Within ML-DFT-r2SCAN, Sc6Os5Ga (space group Immm) is found to have an αs (opaque sample) of 41 %. Ru5CuGa4 (space group P4/mmm) was studied in ML-DFT-r2SCAN, where its αs (opaque sample) equals 35 %. Ba₂MgAg₄Si₃ (space group Cm) was studied in ML-DFT-r2SCAN, where its αs (opaque sample) equals 46 %. Within ML-DFT-r2SCAN, La₃YSi₂Sn₆Bi₄Sb₄ (space group I4̄m2) is found to have an αs (opaque sample) of 37 %. Within ML-DFT-r2SCAN, ScIrRhGa (space group F4̄3m) is found to have an αs (opaque sample) of 45 %. Ca₂Pt₆Si (space group R3̄m) was studied in ML-DFT-r2SCAN, where its αs (opaque sample) equals 40 %. Co4PtS8 (space group C2/m) was studied in ML-DFT-r2SCAN, where its αs (opaque sample) equals 55 %. Within ML-DFT-r2SCAN, Y₂Mg₁₂B₆RuRh₃ (space group Pmm2) is found to have an αs (opaque sample) of 42 %. Er₅Mg₃Zn₂Ni₂Sn₁₀Pd₃ (space group P4/nmm) was studied in ML-DFT-r2SCAN, where its αs (opaque sample) equals 41 %. N₆IrZn (space group I4/mmm) was studied in ML-DFT-r2SCAN, where its αs (opaque sample) equals 58 %. Within ML-DFT-r2SCAN, V2RhLi (space group Cm) is found to have an αs (opaque sample) of 39 %. Within ML-DFT-r2SCAN, Zr₂Ni₄SbAs₂ (space group Imma) is found to have an αs (opaque sample) of 48 %. Within ML-DFT-r2SCAN, ScGa₄CoCuIr₂ (space group Cm) is found to have an αs (opaque sample) of 42 %. Tb2Sb7Si (space group P-4m2) was studied in ML-DFT-r2SCAN, where its αs (opaque sample) equals 38 %. Within ML-DFT-r2SCAN, B₅P₄O (space group I4) is found to have an αs (opaque sample) of 68 %. Within ML-DFT-r2SCAN, ZrCuRuB₂ (space group I4̄m2) is found to have an αs (opaque sample) of 40 %.